Estimates, from a fitted model

Each compound, then its ML-estimated modulus of rigidity [GPa]
Ho2Se3: 29.1
cubic C54Mn23Ni23 (space group Fm-3m): 80
YFe: 32.9
MgMn2: 50
Zr3Mo3W10: 105
Al0.8Co1.264Fe5.056W0.88: 88
K4CdBi2: 5.8
Cr2AlTe: 32.4
BaTm2Ag2: 14.7
tetragonal Zr9Cu11 (space group I4/m): 42.4
Mg2SiSnP4: 31.5
ScB4Ir: 163
BMoRh: 148
K2ScF5: 17.8
Ho0.06Tl0.94: 8.7
N3Zn7: 51
SrAg3H8Cl3O17: 8.9
NbBr3O: 9.8
Fe6In5: 45.0
PdSi2: 46.9
SCl4 (space group C2/c): 4.24
CeAl4C4: 101
Se2MoO7: 20.8
Ca0.98Ba0.02F2: 41.7